All values below are estimates from a machine-learned model of what the named method would give, not calculations or measurements. Some random noise has been added.

Modelling Ni(001) on LiGaO2(010) with B at 11.2 atoms per nm² trapped beneath the film (remark: not checked against measurements) with ML-predicted r²SCAN, one finds that the work of separation (relaxed separated slabs minus the joined interface, per unit area, with the impurity on its preferred side) is 2.6 J m-2.
In this work, the defect-defect binding energy for one Ta atom in place of a host W atom adjacent to S substituting for Se in 1L WSe2 (remark: all defects neutral) at the ML-predicted HSE level is 0.2 eV.
For a system consisting of Be on a host lattice site at the plane of contact between RhGa (relaxed from COD 1540930) and Si(001) (remark: an idealized interface), the ML-predicted r²SCAN segregation energy per dopant atom is -2.3 eV.
The ML-predicted r²SCAN value of the segregation energy per dopant atom for Hf (hcp) on Ge(110) with an interstitial N atom at the interface (remark: an idealized interface) is -2.83 eV.
This section concerns Ag(001) in contact with Ta-terminated Ta2B(001) across an interface containing 9.0e14 atoms/cm² of O (remark: this method has passed no lab check, and failed one on pairs that react), whose relaxed work of separation (impurity left on the energetically preferred surface) in ML-predicted r2SCAN+rVV10 is 1.02 J m-2.
